Surrogate-model predictions

| compound | symmetry | case | theory | binding energy (positive if they attract) (Y_Hf(-1) + Li_i(+1) → Y_Hf–Li_i(0)) [eV] |
|---|---|---|---|---|
| monoclinic HfO₂ | #14 | yttrium-lithium pair (Y_Hf–Liᵢ) | estimated HSE06 | 0.32 |